Estimates only: a machine-learned model predicted what each named method would give, and no value below is a calculation or measurement. Some random noise has been added.

Turning to H on Si's site next to Sn on Si's site in zinc-blende SiGe (F-43m, an ordered alloy), the surrogate HSE06 pair binding energy (neutral pair from neutral constituents, energy cost of separating the pair) amounts to about 0.2 eV.
Note that the surrogate r²SCAN interfacial dopant segregation energy for a single vanadium interstitial placed at the Y-on-SiGe(100) interface (remark: an idealized interface) is about -2.26 eV.
In the case of a vacant site bordered by two B and two Sb in substitutional positions in diamond-cubic Ge (Fd-3m, cubic) (remark: all defects neutral), the cumulative binding energy from surrogate HSE06 is about 3.39 eV.
The surrogate HSE06 E_bind for neutral defects (> 0 is attractive) for a pair made of F in an interstitial position and substitutional Cr on the Si site (F_i–Cr_Si) in zinc-blende Si0.5Ge0.5 (F-43m, #216, ordered alloy structure) is about 1.6 eV.
The relaxed separation work that surrogate r2SCAN+rVV10 assigns to GaN(101̄0) coated with CuZn(110), with Cl impurities at 9.1e14 cm⁻² at the boundary (remark: this method failed its lab check) is 0.53 J/m2.
The entry for an interstitial Zn atom at the junction of a-Y₀.₈Al₀.₂O₁.₅ and Si(100) (remark: an idealized interface; a learned potential made the glass) records the surrogate r²SCAN segregation energy (energy change on moving the dopant from inside the semiconductor to its most stable interface site) as -1.10 eV.
Density functional theory with surrogate HSE06 puts the complex binding energy (neutral defects, isolated defects minus complex) for a ruthenium–fluorine defect pair (Ru(Si)–F(i)) in Si-I at 1.1 eV.
The surrogate r²SCAN value of the relaxed work of separation for the interface between Au(111) and AlF₃(011̄2) containing a sheet density of 8.3e14 S atoms per cm² (remark: not checked against measurements) is 0.16 J/m2.
The surrogate HSE06 functional places the pairing energy (> 0 is attractive) for neutral defects for Au_Ge-Be_Ge in Ge at 0.36 eV.
The predicted segregation energy per dopant atom for one F atom in an interstitial position located at the Ge(111)/YIn₃ boundary (remark: an idealized interface), using surrogate r²SCAN, is -2.6 eV.
